compound & space group & system & functional & remark & result \\
\hline
Ge1 Mg1 O3 & Pbca, no. 61 & magnesium-site iron (Fe$_\text{Mg}$) & ML-r2SCAN with HSE06 band edges & further charges may be stable & transition level above valence band (0/-1) 5.21 eV \\
CaNi3Zn9 & C2/m & (001) surface & ML-RPBE & - & adsorption energy of H by RPBE -0.25 eV \\
amorphous Te$_{0.58}$Zr$_{0.29}$Ag$_{0.13}$ & - & - & ML-r2SCAN+rVV10 & a learned potential made the glass & formation energy -0.49 eV/atom \\
monolayer MoSSe (Se side down) on Al(110) & - & - & ML-r2SCAN+rVV10 & - & unrelaxed work of separation 0.60 J/m² \\
F4 O12 V1 Zn3 & P2$_1$, no. 4 & - & ML-HSE06 & - & estimated band gap 2.00 eV \\
Ga1 Ge1 Nb4 & P4/mcc, no. 124 & - & ML-r²SCAN & - & formation energy -0.40 eV/atom \\
Fdd2 PdF4(010) on P63/mmc CaIn2P2(10-10), fit 2 & - & - & ML-r2SCAN+rVV10 & this method failed a lab check & work of separation 2.67 J/m² \\
As1 Ba1 O6 Pd1 & P312, no. 149 & - & ML-r²SCAN & - & formation energy -1.45 eV/atom \\
AuCu on an a-ZrO$_2$ substrate, with 4.5 O/nm² at the interface & - & - & ML-r²SCAN & a learned potential made the glass; this method failed a lab check & effective work function 5.67 eV \\
Cs1 Cu2 Nb1 O4 & I4/mcm, no. 140 & (1 0 1) facet & an ML model of the study of adsorption in HSE06+D4 (starting from r2SCAN's structures) & - & adsorption energy of F by HSE06+D4 0.24 eV \\
PbW on an a-ZrO$_2$ substrate & - & - & ML-r²SCAN & a learned potential made the glass & unrelaxed work of separation 0.35 J/m² \\
Ti2N & Cmcm & (023) surface & ML-PBEsol & - & work function 3.72 eV \\
F2 Se1 Sr2 & I4/mmm, no. 139 & calculated at 300 K & ML-r²SCAN & - & isotopically pure lattice thermal conductivity 4.8 W/(m K) \\
S8 V21 & I4/m, no. 87 & V/S site exchange, charge: 0 & ML-r²SCAN & - & energy to exchange two nearby atoms 2.35 eV \\
Pd1 Rh4 W3 & Pmmm, no. 47 & - & ML-r²SCAN & - & formation energy -0.13 eV/atom \\
Be1 Cd1 S2 & Cc, no. 9 & - & ML-HSE06 & - & estimated band gap 3.52 eV \\